Task: estimate the ML-HSE06 with spin–orbit coupling result for CdTe/Hg₀.₃₇₅Cd₀.₆₂₅S₀.₂₅Te₀.₇₅ grown on CdTe(110) (remark: this method failed a lab check).
Answer: valence band step from Hg₀.₃₇₅Cd₀.₆₂₅S₀.₂₅Te₀.₇₅ to CdTe -0.1 eV

Q: What does ML-HSE06 with spin–orbit coupling give for AlSb₀.₇₅As₀.₂₅/Al₀.₉₃₇₅In₀.₀₆₂₅As grown on AlP₀.₁₈₇₅Sb₀.₈₁₂₅(001) (remark: this method failed a lab check)?
A: The valence band step from In₀.₀₆₂₅Al₀.₉₃₇₅As to AlAs₀.₂₅Sb₀.₇₅ is 0.4 eV.

Q: What does ML-HSE06 with spin–orbit coupling give for Ga₀.₉₃₇₅In₀.₀₆₂₅As/InP grown on InP(001) (remark: this method failed a lab check)?
A: The valence band step from InP to In₀.₀₆₂₅Ga₀.₉₃₇₅As is 0.6 eV.

Q: What does ML-HSE06 with spin–orbit coupling give for Ga₀.₁₂₅In₀.₈₇₅As/In₀.₃₁₂₅Al₀.₆₈₇₅As₀.₁₈₇₅P₀.₈₁₂₅ grown on GaSb(110) (remark: this method failed a lab check)?
A: The valence band step from In₀.₃₁₂₅Al₀.₆₈₇₅As₀.₁₈₇₅P₀.₈₁₂₅ to In₀.₈₇₅Ga₀.₁₂₅As is 0.3 eV.

Q: What does ML-HSE06 with spin–orbit coupling give for In₀.₁₈₇₅Al₀.₅Ga₀.₃₁₂₅Sb/In₀.₆₈₇₅Al₀.₁₈₇₅Ga₀.₁₂₅As grown on InP(001) (remark: this method failed a lab check)?
A: The valence band step from In₀.₆₈₇₅Al₀.₁₈₇₅Ga₀.₁₂₅As to In₀.₁₈₇₅Al₀.₅Ga₀.₃₁₂₅Sb is 0.8 eV.

Task: estimate the ML-HSE06 with spin–orbit coupling result for CdTe/Hg₀.₃₇₅Cd₀.₆₂₅S₀.₃₁₂₅Te₀.₆₈₇₅ grown on CdTe(001) (remark: this method failed a lab check).
Answer: valence band step from Hg₀.₃₇₅Cd₀.₆₂₅S₀.₃₁₂₅Te₀.₆₈₇₅ to CdTe -0.1 eV

Q: What does ML-HSE06 with spin–orbit coupling give for Si0.1875Ge0.8125/AlAs0.75P0.25 on Si(001) (remark: this method failed a lab check)?
A: The valence band step from AlAs₀.₇₅P₀.₂₅ to Si₀.₁₈₇₅Ge₀.₈₁₂₅ is 1.2 eV.

Q: What does ML-HSE06 with spin–orbit coupling give for Zn₀.₆₂₅Mg₀.₃₇₅O/Ga₀.₉₃₇₅In₀.₀₆₂₅N grown on AlN(0001) (remark: this method failed a lab check)?
A: The valence band step from In₀.₀₆₂₅Ga₀.₉₃₇₅N to Mg₀.₃₇₅Zn₀.₆₂₅O is -0.4 eV.

Task: estimate the ML-HSE06 with spin–orbit coupling result for Mg₀.₈₁₂₅Hg₀.₁₈₇₅S/Ge grown on GaAs(001) (remark: this method failed a lab check).
Answer: valence band step from Ge to Hg₀.₁₈₇₅Mg₀.₈₁₂₅S -2.3 eV

Q: What does ML-HSE06 with spin–orbit coupling give for Si0.625Ge0.375/Si0.09375Ge0.84375Sn0.0625 on InP(001) (remark: this method failed a lab check)?
A: The valence band step from Si₀.₀₉₃₇₅Ge₀.₈₄₃₇₅Sn₀.₀₆₂₅ to Si₀.₆₂₅Ge₀.₃₇₅ is -0.3 eV.

Q: What does ML-HSE06 with spin–orbit coupling give for In0.6875Al0.3125As0.5P0.5/GaAs0.5Sb0.5 on InP(001) (remark: this method failed a lab check)?
A: The valence band step from GaAs₀.₅Sb₀.₅ to In₀.₆₈₇₅Al₀.₃₁₂₅As₀.₅P₀.₅ is -0.7 eV.

Q: What does ML-HSE06 with spin–orbit coupling give for Al₀.₈₇₅In₀.₁₂₅As/Ge₀.₂₁₈₇₅Si₀.₇₈₁₂₅ grown on Ge(110) (remark: this method failed a lab check)?
A: The valence band step from Si₀.₇₈₁₂₅Ge₀.₂₁₈₇₅ to In₀.₁₂₅Al₀.₈₇₅As is -0.5 eV.

Q: What does ML-HSE06 with spin–orbit coupling give for InAs/In0.375Al0.4375Ga0.1875Sb on GaSb(001) (remark: this method failed a lab check)?
A: The valence band step from In₀.₃₇₅Al₀.₄₃₇₅Ga₀.₁₈₇₅Sb to InAs is -0.5 eV.

Task: estimate the ML-HSE06 with spin–orbit coupling result for In0.9375Ga0.0625P/In0.25Ga0.75As on GaAs(001) (remark: this method failed a lab check).
Answer: valence band step from In₀.₂₅Ga₀.₇₅As to In₀.₉₃₇₅Ga₀.₀₆₂₅P -0.4 eV

Q: What does ML-HSE06 with spin–orbit coupling give for Ga₀.₃₁₂₅Al₀.₆₈₇₅N/Zn₀.₈₇₅Cd₀.₁₂₅O grown on GaN(101̄0) (remark: this method failed a lab check)?
A: The valence band step from Cd₀.₁₂₅Zn₀.₈₇₅O to Al₀.₆₈₇₅Ga₀.₃₁₂₅N is -0.5 eV.

Q: What does ML-HSE06 with spin–orbit coupling give for In₀.₆₈₇₅Al₀.₂₅Ga₀.₀₆₂₅As₀.₅P₀.₅/Zn₀.₃₁₂₅Cd₀.₃₇₅Mg₀.₃₁₂₅S₀.₆₈₇₅Se₀.₃₁₂₅ grown on InP(001) (remark: this method failed a lab check)?
A: The valence band step from Zn₀.₃₁₂₅Cd₀.₃₇₅Mg₀.₃₁₂₅S₀.₆₈₇₅Se₀.₃₁₂₅ to In₀.₆₈₇₅Al₀.₂₅Ga₀.₀₆₂₅As₀.₅P₀.₅ is 1.0 eV.

Q: What does ML-HSE06 with spin–orbit coupling give for MgS0.1875Se0.8125/MgS0.8125Se0.1875 on GaAs(001) (remark: this method failed a lab check)?
A: The valence band step from MgS₀.₈₁₂₅Se₀.₁₈₇₅ to MgS₀.₁₈₇₅Se₀.₈₁₂₅ is 0.5 eV.

Q: What does ML-HSE06 with spin–orbit coupling give for GaP₀.₃₁₂₅As₀.₆₈₇₅/In₀.₃₁₂₅Al₀.₃₁₂₅Ga₀.₃₇₅As₀.₁₂₅P₀.₈₇₅ grown on GaAs₀.₆₂₅P₀.₃₇₅(001) (remark: this method failed a lab check)?
A: The valence band step from In₀.₃₁₂₅Al₀.₃₁₂₅Ga₀.₃₇₅As₀.₁₂₅P₀.₈₇₅ to GaAs₀.₆₈₇₅P₀.₃₁₂₅ is 0.4 eV.

Q: What does ML-HSE06 with spin–orbit coupling give for Ga₀.₇₅In₀.₂₅Sb/In₀.₂₅Al₀.₀₆₂₅Ga₀.₆₈₇₅Sb grown on Zn₀.₂₅Cd₀.₇₅Se(001) (remark: this method failed a lab check)?
A: The valence band step from In₀.₂₅Al₀.₀₆₂₅Ga₀.₆₈₇₅Sb to In₀.₂₅Ga₀.₇₅Sb is 0.0 eV.

Q: What does ML-HSE06 with spin–orbit coupling give for In0.375Al0.625As0.375Sb0.625/GaAs on InP(001) (remark: this method failed a lab check)?
A: The valence band step from GaAs to In₀.₃₇₅Al₀.₆₂₅As₀.₃₇₅Sb₀.₆₂₅ is 0.2 eV.

Task: estimate the ML-HSE06 with spin–orbit coupling result for Ge₀.₂₅Si₀.₇₅/Ge₀.₀₃₁₂₅Si₀.₉₆₈₇₅ grown on Si₀.₅Ge₀.₅(001) (remark: this method failed a lab check).
Answer: valence band step from Si₀.₉₆₈₇₅Ge₀.₀₃₁₂₅ to Si₀.₇₅Ge₀.₂₅ 0.1 eV

Task: estimate the ML-HSE06 with spin–orbit coupling result for GaSb₀.₄₃₇₅As₀.₅₆₂₅/In₀.₀₆₂₅Al₀.₅₆₂₅Ga₀.₃₇₅As₀.₅Sb₀.₅ grown on GaAs(110) (remark: this method failed a lab check).
Answer: valence band step from In₀.₀₆₂₅Al₀.₅₆₂₅Ga₀.₃₇₅As₀.₅Sb₀.₅ to GaAs₀.₅₆₂₅Sb₀.₄₃₇₅ 0.2 eV

Q: What does ML-HSE06 with spin–orbit coupling give for Al₀.₁₂₅In₀.₈₇₅Sb/Cd₀.₆₂₅Zn₀.₃₇₅Te grown on CdTe(110) (remark: this method failed a lab check)?
A: The valence band step from Zn₀.₃₇₅Cd₀.₆₂₅Te to In₀.₈₇₅Al₀.₁₂₅Sb is 0.6 eV.

Task: estimate the ML-HSE06 with spin–orbit coupling result for Al₀.₉₃₇₅In₀.₀₆₂₅Sb/GaSb₀.₈₇₅As₀.₁₂₅ grown on GaAs₀.₃₇₅Sb₀.₆₂₅(001) (remark: this method failed a lab check).
Answer: valence band step from GaAs₀.₁₂₅Sb₀.₈₇₅ to In₀.₀₆₂₅Al₀.₉₃₇₅Sb -0.3 eV

Task: estimate the ML-HSE06 with spin–orbit coupling result for GaSb₀.₇₅As₀.₂₅/Ga₀.₅₆₂₅Al₀.₄₃₇₅Sb grown on In₀.₇₅Al₀.₂₅As(001) (remark: this method failed a lab check).
Answer: valence band step from Al₀.₄₃₇₅Ga₀.₅₆₂₅Sb to GaAs₀.₂₅Sb₀.₇₅ 0.0 eV

Q: What does ML-HSE06 with spin–orbit coupling give for InP₀.₈₇₅As₀.₁₂₅/AlSb₀.₈₇₅As₀.₁₂₅ grown on ZnTe(110) (remark: this method failed a lab check)?
A: The valence band step from AlAs₀.₁₂₅Sb₀.₈₇₅ to InAs₀.₁₂₅P₀.₈₇₅ is -0.5 eV.

Task: estimate the ML-HSE06 with spin–orbit coupling result for Al0.125Ga0.875As0.75Sb0.25/AlAs0.8125P0.1875 on InP(001) (remark: this method failed a lab check).
Answer: valence band step from AlAs₀.₈₁₂₅P₀.₁₈₇₅ to Al₀.₁₂₅Ga₀.₈₇₅As₀.₇₅Sb₀.₂₅ 0.7 eV

Q: What does ML-HSE06 with spin–orbit coupling give for Ge/Ge₀.₈₇₅Si₀.₁₂₅ grown on GaAs(110) (remark: this method failed a lab check)?
A: The valence band step from Si₀.₁₂₅Ge₀.₈₇₅ to Ge is 0.1 eV.

Task: estimate the ML-HSE06 with spin–orbit coupling result for AlP/Al0.25Ga0.75As on InAs(001) (remark: this method failed a lab check).
Answer: valence band step from Al₀.₂₅Ga₀.₇₅As to AlP -0.6 eV

Task: estimate the ML-HSE06 with spin–orbit coupling result for Ga₀.₆₈₇₅In₀.₃₁₂₅Sb/In₀.₄₃₇₅Al₀.₅₆₂₅As₀.₂₅Sb₀.₇₅ grown on In₀.₁₂₅Al₀.₈₇₅Sb(001) (remark: this method failed a lab check).
Answer: valence band step from In₀.₄₃₇₅Al₀.₅₆₂₅As₀.₂₅Sb₀.₇₅ to In₀.₃₁₂₅Ga₀.₆₈₇₅Sb 0.4 eV

Task: estimate the ML-HSE06 with spin–orbit coupling result for Ge₀.₂₁₈₇₅Si₀.₇₈₁₂₅/Ga₀.₃₇₅In₀.₆₂₅P grown on GaAs(001) (remark: this method failed a lab check).
Answer: valence band step from In₀.₆₂₅Ga₀.₃₇₅P to Si₀.₇₈₁₂₅Ge₀.₂₁₈₇₅ 0.4 eV

Q: What does ML-HSE06 with spin–orbit coupling give for Ga₀.₇₅In₀.₂₅As/AlP₀.₃₇₅As₀.₆₂₅ grown on AlAs(001) (remark: this method failed a lab check)?
A: The valence band step from AlAs₀.₆₂₅P₀.₃₇₅ to In₀.₂₅Ga₀.₇₅As is 0.8 eV.